Task: estimate the ML-r2SCAN result for Rb6Nb2Si3H10 (R-3).
Answer: F$_{vib}$(1000 K) -221 meV atom⁻¹

Q: What does ML-r2SCAN give for technetium cobalt boride (TcCo$_4$B$_2$) (Cmmm)?
A: The saturation magnetic polarisation J$_s$ is 1.135 T.

Task: estimate the ML-r2SCAN+rVV10 result for copper zinc indium selenide (CuZn$_2$InSe$_4$) (Cm).
Answer: predicted slope of E$_g$ versus the natural logarithm of volume -3.17 eV

Task: estimate the ML-r2SCAN result for vanadium tungsten boride (VW$_3$B$_4$) (Pmm2).
Answer: colour parameter L* 78.8

Q: What does ML-r2SCAN+rVV10 give for Sb(0001) bonded to Al$_2$O$_3$(0001) (corundum structure) (remark: this method failed a lab check)?
A: The work of adhesion (capped at twice the metal surface energy) is 0.416 J/m^2.

Q: What does ML-r2SCAN+U shifted to the HSE06 gap give for Li4U3Si4O17 (Cm)?
A: The index of refraction at 589 nm is 1.83.

Q: What does ML-r2SCAN give for BaYPd4 (Imm2)?
A: The ε′(633 nm) is 2.8.

Q: What does ML-r2SCAN give for the Hf-Mn-Pd-Ga compound HfMnPdGa (F-43m)?
A: The DOS at E$_F$ is 0.611 per eV per atom.